None of the values below was calculated or measured; each is a machine-learned estimate of what the named method would yield. Some random noise has been added.

If surrogate r²SCAN is used for the NiAl(110)-on-Al-terminated Ti₂AlC(0001) interface carrying N at 7.9 atoms per nm² (remark: not checked against measurements), the resulting work of separation after relaxation is about 1.57 J/m^2.
The surrogate HSE binding energy (positive if they attract) (between neutral defects) for the As_{Te}-Sᵢ associate in cadmium telluride is 0.8 eV.
Evaluating the binding energy (neutral pair from neutral constituents, > 0 is attractive) for Co on Ge's site next to interstitial Pt in diamond-cubic Ge (Fd-3m) with surrogate HSE gives 1.5 eV.
Surrogate r²SCAN segregation energy (dopant energy at the best interface site minus that inside the semiconductor) for substitutional In at an interface site in the LaRh₃/Si(111) stack (remark: an idealized interface): -1.60 eV.
For the phosphorus–yttrium complex (P_Si–Y_Si) in diamond cubic Si (Fd-3m), we find the surrogate HSE association energy (neutral defects, energy cost of separating the pair) to be about 1.79 eV.
The predicted total cluster binding energy for a single Al2BV defect in germanium (Ge) (remark: all defects neutral), using surrogate HSE, is 1.1 eV.
